# Neural-network predictions for real and hypothetical materials

Calculations on the junction between magnesium sulfide and InxAl1−xP (x = 0.625), strained to GaP (001) with ML-HSE06 with spin–orbit coupling (remark: this method failed a lab check) yield a ΔEc (In0.625Al0.375P relative to MgS) of -0.36 eV.

With ML-HSE06 with spin–orbit coupling, we obtain for GaAs/Al0.1875Ga0.8125P on GaAs(001) (remark: this method failed a lab check) a ΔEc (Al0.1875Ga0.8125P relative to GaAs) of -0.01 eV.